Y5Ge3 on top of Si(001) by ML-r²SCAN with HSE06 band edges (remark: this method failed a lab check) -> electron barrier 0.13 eV
TiCu2Al on β-Ga2O3(010) by ML-r²SCAN with HSE06 band edges (remark: this method failed a lab check) -> electron barrier 0.18 eV
Ti3Pt on top of SiGe(001) by ML-r²SCAN with HSE06 band edges (remark: this method failed a lab check) -> electron barrier 0.49 eV
RhBi on InP(001) by ML-r²SCAN with HSE06 band edges (remark: this method failed a lab check) -> electron barrier 0.40 eV
YPt2 on AlGaN2(000-1) by ML-r²SCAN with HSE06 band edges (remark: this method failed a lab check) -> electron barrier 1.37 eV
WGe2 on top of ZnO(000-1) by ML-r²SCAN with HSE06 band edges (remark: this method failed a lab check) -> electron barrier 0.11 eV
EuSi2 on Si(110), with segregated Sn by ML-r²SCAN with HSE06 band edges (remark: this method failed a lab check) -> electron barrier 0.57 eV
Ti2Ga on top of InP(001) by ML-r²SCAN with HSE06 band edges (remark: this method failed a lab check) -> electron barrier 0.32 eV
CoAl on top of CdZnTe2(001) by ML-r²SCAN with HSE06 band edges (remark: this method failed a lab check) -> electron barrier 0.72 eV
ZrAl3 on top of ZnS(001) by ML-r²SCAN with HSE06 band edges (remark: this method failed a lab check) -> electron barrier 0.95 eV
MnSi on top of AlN(0001) by ML-r²SCAN with HSE06 band edges (remark: this method failed a lab check) -> electron barrier 2.29 eV
RhSn2 on top of Ge(001) by ML-r²SCAN with HSE06 band edges (remark: this method failed a lab check) -> electron barrier 0.66 eV
Ni2Si on top of InAs(110) by ML-r²SCAN with HSE06 band edges (remark: this method failed a lab check) -> electron barrier -0.52 eV
Lu5Si3 on top of AlGaN2(0001) by ML-r²SCAN with HSE06 band edges (remark: this method failed a lab check) -> electron barrier 0.88 eV
NbPt2 on top of N-terminated diamond(110) by ML-r²SCAN with HSE06 band edges (remark: this method failed a lab check) -> electron barrier 2.61 eV
Bi on top of ZnO(10-10) by ML-r²SCAN with HSE06 band edges (remark: this method failed a lab check) -> electron barrier 0.13 eV
Ru2B3 on 6H-SiC(0001) by ML-r²SCAN with HSE06 band edges (remark: this method failed a lab check) -> electron barrier 1.10 eV
Sc3RuC4 on top of Si(001) by ML-r²SCAN with HSE06 band edges (remark: this method failed a lab check) -> electron barrier 0.20 eV
Ag3In on InAs(001) by ML-r²SCAN with HSE06 band edges (remark: this method failed a lab check) -> electron barrier -0.34 eV
RhBi2 on top of α-Ga2O3(0001) by ML-r²SCAN with HSE06 band edges (remark: this method failed a lab check) -> electron barrier 1.71 eV
Ti3Au on Si(001) by ML-r²SCAN with HSE06 band edges (remark: this method failed a lab check) -> electron barrier 0.29 eV
WIr3 on Si(110), with segregated B by ML-r²SCAN with HSE06 band edges (remark: this method failed a lab check) -> electron barrier 0.71 eV
IrSn2 on top of Si(111), with interfacial Ir by ML-r²SCAN with HSE06 band edges (remark: this method failed a lab check) -> electron barrier 0.68 eV
CoSn2 on top of GaN(0001) by ML-r²SCAN with HSE06 band edges (remark: this method failed a lab check) -> electron barrier 0.64 eV
Pd2Ge on AlGaN2(0001) by ML-r²SCAN with HSE06 band edges (remark: this method failed a lab check) -> electron barrier 1.92 eV
ZrC on AlGaN2(000-1) by ML-r²SCAN with HSE06 band edges (remark: this method failed a lab check) -> electron barrier 1.11 eV
RhTe on AlGaN2(000-1) by ML-r²SCAN with HSE06 band edges (remark: this method failed a lab check) -> electron barrier 2.76 eV
YGa2 on Si(110), with segregated Ba by ML-r²SCAN with HSE06 band edges (remark: this method failed a lab check) -> electron barrier 0.46 eV
LaIr5 on top of Si(111), with interfacial Sb by ML-r²SCAN with HSE06 band edges (remark: this method failed a lab check) -> electron barrier 0.48 eV
Pd2Ga on Si(001), with segregated S by ML-r²SCAN with HSE06 band edges (remark: this method failed a lab check) -> electron barrier 0.50 eV
In on top of β-Ga2O3(010) by ML-r²SCAN with HSE06 band edges (remark: this method failed a lab check) -> electron barrier 0.79 eV
Nb3Ga on top of Si(111) by ML-r²SCAN with HSE06 band edges (remark: this method failed a lab check) -> electron barrier 0.33 eV